Estimated by a model fitted to DFT

crystal, case, method, remark, result
bixbyite Y2O3, interstitial Fe next to interstitial Y, ML-estimated HSE06, shallow levels aren't counted, transition level above valence band (+3/+2) 4.21 eV
cubic scandium oxide, defect pair of a Ge atom occupying a Sc lattice site and a vanadium interstitial, ML-estimated HSE06, shallow levels aren't counted, (2+/+) charge transition level above the VBM 3.26 eV